# Output of a DFT surrogate for real and hypothetical materials

When a film of Co(0001) on Nb₂C(011̄1) is calculated with ML-r2SCAN+rVV10 (remark: this method failed a lab check), the work of separation is 3.97 J/m2. When a film of CuAu(101) on 4H-type SiC(101̄0) is calculated with ML-r2SCAN+rVV10 (remark: this method failed a lab check), the work of separation is 2.57 J/m2. When a film of TiN(001) on Sr-terminated SrMoO₃(001) is calculated with ML-r2SCAN+rVV10 (remark: this method failed a lab check), the work of separation is 0.92 J/m2. When a film of TiN(001) on Na₂O(110) is calculated with ML-r2SCAN+rVV10 (remark: this method failed a lab check), the work of separation is 1.18 J/m2. When Ir(001) on ZnTiO3(10−14) (ilmenite structure) is calculated with ML-r2SCAN+rVV10 (remark: this method failed a lab check), the work of separation is 1.66 J/m2. We ran ML-r2SCAN+rVV10 on a film of Sn(100) on PbWO₄(101) (remark: this method failed a lab check) and found that its work of separation is 0.37 J/m2. We ran ML-r2SCAN+rVV10 on a film of CuAu(101) on Sr-terminated SrHfO₃(010) (remark: this method failed a lab check) and found that its work of separation is 0.89 J/m2. When a film of Al(111) on Ti₂N(110) is calculated with ML-r2SCAN+rVV10 (remark: this method failed a lab check), the work of separation is 2.97 J/m2. When a film of K(110) on Mo₂C(111) is calculated with ML-r2SCAN+rVV10 (remark: this method failed a lab check), the work of separation is 1.15 J/m2. When a film of Al₃Sc(111) on LiGaO₂(100) is calculated with ML-r2SCAN+rVV10 (remark: this method failed a lab check), the work of separation is 1.99 J/m2. We ran ML-r2SCAN+rVV10 on a film of Pb(111) on Li₂O(111) (remark: this method failed a lab check) and found that its work of separation is 0.36 J/m2. When a film of Ru(0001) on Al-terminated Ti₂AlN(0001) is calculated with ML-r2SCAN+rVV10 (remark: this method failed a lab check), the work of separation is 4.78 J/m2.